Estimates only: a machine-learned model predicted what each named method would give, and no value below is a calculation or measurement. Some random noise has been added.

Next is an adsorbed Pt atom adjacent to an added H atom on top of the layer in monolayer MoS2, where ML-predicted HSE06 puts the binding energy (separated minus paired, all defects neutral) at 2.5 eV.
In this work, the pairing energy (isolated neutral defects minus neutral pair, positive if bound) for Pd at an interstitial site and Sc on the Si sublattice on neighbouring sites in β-Si3N4 at the ML-predicted HSE06 level is about 4.1 eV.
The ML-predicted HSE06 functional places the neutral-pair binding energy (positive when the pair is more stable than its separate neutral parts) for the centre in GaSb (F-43m) resulting from the capture of F at an interstitial site by the V_Sb defect at about 2.6 eV.
Next is the 1NN complex of a single S atom replacing N with one N atom in an interstitial position in wurtzite GaN, where ML-predicted HSE06 puts the neutral-state binding energy at 1.95 eV.
Note on the nearest-neighbour configuration of substitutional F on the O site and an interstitial Cu atom in bixbyite In2O3: complex binding energy (sum of the two neutral formation energies minus that of the neutral pair) with ML-predicted HSE06 is -0.2 eV.
